Machine-learning estimates, not calculations

crystal	space group	system	method	binding energy of the pair in charge state +2 [eV]
polar orthorhombic HfO2	Pca21	Al-on-Hf substitution with an interstitial O atom as its nearest neighbour	ML-estimated HSE06	1.23